Approximate values: calculated results with some random noise added.

Question: For V_Si-mediated S_Si diffusion in 4H-SiC (charge state +1, unpaired electrons: 1), what is the (0 0 1) in-plane migration barrier in approximate r²SCAN? Answer: 5.38 eV.
For the migration barrier along [0 0 1] of interstitial vanadium diffusion in polar orthorhombic HfO₂ (charge state +5), approximate HSE yields about 2.11 eV.
In this work, the migration barrier along [0 0 1] for Ti migration by the interstitial mechanism in SnO2 (P42/mnm, rutile, charge +3, unpaired electrons: 1) (remark: At the lowest form or the saddle a carrier is only weakly bound, and spreads over much of the supercell) at the approximate HSE level is 0.57 eV.
As for Feᵢ diffusion in wurtzite BeO (charge state 0, unpaired electrons: 2), the (0 0 1) in-plane migration barrier with approximate r²SCAN comes out at about 0.30 eV.
Approximate HSE predicts the energy barrier for three-dimensional migration for Mg migration by the interstitial mechanism in SnO (P4/nmm, tetragonal, charge +2) (remark: r2SCAN's barrier changed by +0.50 eV from the smaller supercell to the larger, so it may not be converged in the cell's size) to be about 0.6 eV.
